TaSbN2 (space group R-3m) was studied in ML-r2SCAN+rVV10, where its shear modulus equals 66 GPa.
PbBe4HfO7 (space group F-43m) was studied in ML-DFT (r2SCAN), where its static k value equals 29.9.
Within an ML model of a dielectric-dependent hybrid with spin–orbit coupling, SrGeO3/LaAl0.25Ga0.75O3 on SrTiO3(001) (remark: this method failed a lab check) is found to have a band offset VBM(first layer) − VBM(second layer) of 0.03 eV.
Within an ML model of a learned potential, melt-quenched amorphous Ga0.41Te0.59 is found to have a mass density of 5.07 g/cc.
Li2Ge6O13 (space group R-3m) was studied in ML-r2SCANh, where its optical permittivity ε_opt equals 3.18.
La3P11 (space group Cmc21) was studied in ML-DFT (r2SCAN), where its direction-averaged phonon thermal conductivity of the isotopically pure crystal at 300 K from the Boltzmann transport equation with r2SCAN equals 1.94 W/m-K.
melt-quenched amorphous Hf0.75Ti0.25O2 was studied in ML-r2SCAN+rVV10 (remark: a learned potential made the glass), where its formation energy relative to the pure elements equals -3.64 eV per atom.
Ca4Ta2TiTeO14 (space group C2/c) was studied in ML-DFT (r2SCAN), where its electron band mass equals 1.18 mₑ.
Zr2TiW3O12 (space group Pba2) was studied in ML-r2SCAN+U, where its hole effective mass mh* equals 3.7 mₑ.
Antisite Se on the Ag sublattice in Ag10Se4S13 (space group Cm) was studied in ML-r2SCAN with HSE06 band edges (remark: further charges may be stable), where its (0/−1) charge transition level above the VBM equals 0.83 eV.
NaCaAs3O9 (space group P-1) was studied in ML-r2SCAN+rVV10, where its B0 equals 59 GPa.
Within ML-DFT (r2SCAN), ZnSc2CrO6 (space group Ibca) is found to have a direction-averaged phonon thermal conductivity of the isotopically pure crystal at 300 K from the Boltzmann transport equation with r2SCAN of 5.1 W/m-K.